{"formula": "cubic titanium nitride (100)/tetragonal lead tetrafluoride (001) interface", "xc": "ML-r2SCAN+rVV10 with HSE06 band edges", "remark": "this method failed a lab check", "n-type barrier height [eV]": -0.03}
{"formula": "hexagonal LaGa2(10-12)/rhombohedral barium hexafluorogermanate (11-20) interface", "xc": "ML-r2SCAN+rVV10 with HSE06 band edges", "remark": "this method failed a lab check", "n-type barrier height [eV]": 0.93}
{"formula": "C40 niobium digermanide (0001)/orthorhombic ScAlN2(010) [wurtzite (10-10)] interface", "xc": "ML-r2SCAN+rVV10 with HSE06 band edges", "remark": "this method failed a lab check", "n-type barrier height [eV]": 1.87}
{"formula": "cubic Ba3SnO(100)/cubic gallium phosphide (100) interface", "xc": "ML-r2SCAN+rVV10 with HSE06 band edges", "remark": "this method failed a lab check", "n-type barrier height [eV]": 1.30}
{"formula": "I41md TaP(103) on Fm-3m SrCl2(111)", "xc": "ML-r2SCAN+rVV10 with HSE06 band edges", "remark": "this method failed a lab check", "n-type barrier height [eV]": 3.10}
{"formula": "P63/mmc Cr2AlC(0001) on I41/amd HfSiO4(100)", "xc": "ML-r2SCAN+rVV10 with HSE06 band edges", "remark": "this method failed a lab check", "n-type barrier height [eV]": 2.38}
{"formula": "Fm-3m NdTe(100) on I-42d AgGaSe2(110)", "xc": "ML-r2SCAN+rVV10 with HSE06 band edges", "remark": "this method failed a lab check; 4f levels left out", "n-type barrier height [eV]": 0.08}
{"formula": "cubic iron(100)/triclinic In4Sn3O12(001) interface", "xc": "ML-r2SCAN+rVV10 with HSE06 band edges", "remark": "this method failed a lab check", "n-type barrier height [eV]": -0.46}
{"formula": "hexagonal rhenium(0001)/hexagonal boron nitride (0001) interface", "xc": "ML-r2SCAN+rVV10 with HSE06 band edges", "remark": "this method failed a lab check", "n-type barrier height [eV]": 2.34}
{"formula": "Fm-3m Pt(111) on P4/mmm K2PdCl4(100)", "xc": "ML-r2SCAN+rVV10 with HSE06 band edges", "remark": "this method failed a lab check", "n-type barrier height [eV]": 1.68}
{"formula": "AlB2-type yttrium disilicide (10-11)/trigonal samarium oxysulfide (01-11) interface, fit 2", "xc": "ML-r2SCAN+rVV10 with HSE06 band edges", "remark": "this method failed a lab check; 4f levels left out", "n-type barrier height [eV]": 1.12}
{"formula": "α-Pt2Si(112)/cubic zinc sulfide (100) interface", "xc": "ML-r2SCAN+rVV10 with HSE06 band edges", "remark": "this method failed a lab check", "n-type barrier height [eV]": 1.93}
{"formula": "hexagonal manganese bismuth (10-10)/cubic lead telluride (100) interface", "xc": "ML-r2SCAN+rVV10 with HSE06 band edges", "remark": "this method failed a lab check", "n-type barrier height [eV]": -0.28}
{"formula": "fcc palladium(111)/silver antimony sulfide (001) (Pnma) interface", "xc": "ML-r2SCAN+rVV10 with HSE06 band edges", "remark": "this method failed a lab check", "n-type barrier height [eV]": 0.81}
{"formula": "hexagonal chromium aluminum carbide (0001)/cubic yttrium oxide (110) interface", "xc": "ML-r2SCAN+rVV10 with HSE06 band edges", "remark": "this method failed a lab check", "n-type barrier height [eV]": 1.57}
{"formula": "cubic Cu3Au(100)/defect chalcopyrite zinc indium telluride (100) interface", "xc": "ML-r2SCAN+rVV10 with HSE06 band edges", "remark": "this method failed a lab check", "n-type barrier height [eV]": 0.91}